Be2Hf [No. 123]
functional: ML-HSE06 hybrid DFT
predicted bandgap: 0.00 eV

CdInGaTiN4 [Pc]
functional: ML-r²SCANh
ε_s: 11.9